## YThCo3(103) surface (space group Immm, orthorhombic)
ML-DFT-r2SCAN results
electron work function: 3.35 eV

## Li3Au8(010) surface (space group P-1, triclinic)
ML-DFT-r2SCAN results
electron work function: 4.42 eV

## SnSi (space group Cmcm), (010) surface
ML-r2SCAN+rVV10 results
electron work function: 4.40 eV

## ErY4C4 (space group P-1), (1-31) surface
ML-DFT-r2SCAN results
electron work function: 2.95 eV